{"formula": "SrHg2O2Cl2", "sg": "P21/c", "case": "Li on Hg's site", "xc": "ML-hybrid DFT (HSE06)", "remark": "further charges may be stable", "(0/-) CTL above the VBM [eV]": 1.0}
{"formula": "crystalline Ag3Nb on amorphous HfO2", "xc": "ML-DFT (r2SCAN)", "remark": "a learned potential made the glass", "work of separation W_sep without relaxation [J m⁻²]": 1.7}
{"formula": "Au(001) on Y2Si2O7(111) (thortveitite structure)", "xc": "ML-r2SCAN+rVV10", "remark": "this method failed a lab check", "work of separation [J m⁻²]": 0.7}
{"formula": "baddeleyite-type ZrO2(−111) covered by Rh(111)", "xc": "ML-r2SCAN+rVV10 with HSE06 band edges", "electron barrier height [eV]": 2.0}
{"formula": "amorphous Si80Ca20 oxynitride with 14% N", "xc": "ML-r2SCAN+rVV10", "remark": "a learned potential made the glass", "formation energy relative to the pure elements [eV atom⁻¹]": -2.8}
{"formula": "K4Y3NpS8", "sg": "R-3m", "xc": "ML-hybrid DFT (HSE06)", "estimated VBM–CBM gap [eV]": 1.8}
{"formula": "amorphous Ta56Sc30Hf14 oxide", "xc": "ML-r2SCAN+rVV10", "remark": "a learned potential made the glass", "tensile modulus [GPa]": 112}
{"formula": "Bi4 Ca1 O8 (10-1) surface", "sg": "P-1, No. 2", "xc": "ML-DFT (r2SCAN)", "IP [eV]": 4.4}